Machine-learning estimates for real and hypothetical materials:

Calculations on La2Au3Ga6 [P-62m, hexagonal] with ML-DFT-r2SCAN yield a bare plasma frequency ω_pl of 3.48 eV.
With ML-DFT-r2SCAN, we obtain for the Ca–Sr exchange defect in SrCa2Au [Cmcm, orthorhombic] (charge: 0) an energy required to interchange two atoms on nearby lattice sites of 0.16 eV.